{"compound": "SnCr₂S₄", "space_group": "Fd-3m", "method": "ML-r²SCAN", "vibrational free energy at 298 K [meV atom⁻¹]": -4}
{"compound": "RbMg(CO3)F", "space_group": "P-62m", "method": "ML-r²SCAN", "vibrational free energy at 298 K [meV atom⁻¹]": 51}
{"compound": "bismuth sulfide bromide (BiSBr)", "space_group": "Pnma", "method": "ML-r2SCAN+rVV10", "vibrational free energy at 298 K [meV atom⁻¹]": -50}
{"compound": "palladium silicide (Pd₂Si)", "space_group": "Pnma", "method": "ML-r²SCAN", "vibrational free energy at 298 K [meV atom⁻¹]": -16}
{"compound": "VMnP", "space_group": "Pnma", "method": "ML-r²SCAN", "vibrational free energy at 298 K [meV atom⁻¹]": 22}
{"compound": "cadmium pyroarsenate (Cd₂As₂O₇)", "space_group": "C2/m", "method": "ML-r²SCAN", "vibrational free energy at 298 K [meV atom⁻¹]": 34}
{"compound": "EuCu", "space_group": "Pm-3m", "method": "ML-r²SCAN", "vibrational free energy at 298 K [meV atom⁻¹]": -71}
{"compound": "Zn3RuO6", "space_group": "R-3", "method": "ML-r²SCAN", "vibrational free energy at 298 K [meV atom⁻¹]": 28}
{"compound": "CaYAl₃O₇", "space_group": "P2₁", "method": "ML-r²SCAN", "vibrational free energy at 298 K [meV atom⁻¹]": 57}
{"compound": "Na₂GeTeO₆", "space_group": "P-31c", "method": "ML-r²SCAN", "vibrational free energy at 298 K [meV atom⁻¹]": 48}
{"compound": "YFeO3", "space_group": "Pnma", "method": "ML-r2SCAN+U", "vibrational free energy at 298 K [meV atom⁻¹]": 37}
{"compound": "ZrAl4C4", "space_group": "P-3m1", "method": "ML-r²SCAN", "vibrational free energy at 298 K [meV atom⁻¹]": 67}
{"compound": "SrNi(SeO₄)₂", "space_group": "C2/m", "method": "ML-r2SCAN+U", "vibrational free energy at 298 K [meV atom⁻¹]": 40}
{"compound": "Cu₂SiO₃", "space_group": "Cmc2₁", "method": "ML-r²SCAN", "vibrational free energy at 298 K [meV atom⁻¹]": 36}
{"compound": "TiCO₃", "space_group": "P4mm", "method": "ML-r²SCAN", "vibrational free energy at 298 K [meV atom⁻¹]": 76}
{"compound": "Ba₄GeO₆", "space_group": "R-3c", "method": "ML-r²SCAN", "vibrational free energy at 298 K [meV atom⁻¹]": 1}
{"compound": "Bi₄S₃", "space_group": "Pnnm", "method": "ML-r2SCAN+rVV10", "vibrational free energy at 298 K [meV atom⁻¹]": -57}
{"compound": "CaSc2Mn4O12", "space_group": "Cmme", "method": "ML-r²SCAN", "vibrational free energy at 298 K [meV atom⁻¹]": 57}
{"compound": "Mn₂PtO₆", "space_group": "P-31m", "method": "ML-r2SCAN+U+rVV10", "vibrational free energy at 298 K [meV atom⁻¹]": 62}
{"compound": "BaSr(CO₃)₂", "space_group": "C2/c", "method": "ML-r²SCAN", "vibrational free energy at 298 K [meV atom⁻¹]": 61}
{"compound": "RhBO3", "space_group": "R-3c", "method": "ML-r²SCAN", "vibrational free energy at 298 K [meV atom⁻¹]": 93}
{"compound": "ZrTi₇N₈", "space_group": "Fm-3m", "method": "ML-r²SCAN", "vibrational free energy at 298 K [meV atom⁻¹]": 51}
{"compound": "CuWO4", "space_group": "C2/c", "method": "ML-r2SCAN+rVV10", "vibrational free energy at 298 K [meV atom⁻¹]": 43}
{"compound": "Sr2Co2O5", "space_group": "Pm", "method": "ML-r²SCAN", "vibrational free energy at 298 K [meV atom⁻¹]": 19}
{"compound": "PdF2-type zinc difluoride", "method": "ML-r²SCAN", "vibrational free energy at 298 K [meV atom⁻¹]": 14}
{"compound": "Ta₃AlC", "space_group": "Pm-3m", "method": "ML-r²SCAN", "vibrational free energy at 298 K [meV atom⁻¹]": 4}
{"compound": "WTcSe2S2", "space_group": "P-3m1", "method": "ML-r2SCAN+rVV10", "vibrational free energy at 298 K [meV atom⁻¹]": 5}
{"compound": "Pb5SiHf4O15", "space_group": "Cmm2", "method": "ML-r²SCAN", "vibrational free energy at 298 K [meV atom⁻¹]": 15}
{"compound": "Tl₂SeS₃", "space_group": "Pnma", "method": "ML-r2SCAN+rVV10", "vibrational free energy at 298 K [meV atom⁻¹]": -55}
{"compound": "Cs₂Sr₂(AlO₃)₃", "space_group": "I2₁3", "method": "ML-r²SCAN", "vibrational free energy at 298 K [meV atom⁻¹]": 25}
{"compound": "potassium metagallate (KGaO₂)", "space_group": "Pmmm", "method": "ML-r²SCAN", "vibrational free energy at 298 K [meV atom⁻¹]": 20}
{"compound": "Ca₃GaNb", "space_group": "Fd-3m", "method": "ML-r²SCAN", "vibrational free energy at 298 K [meV atom⁻¹]": -39}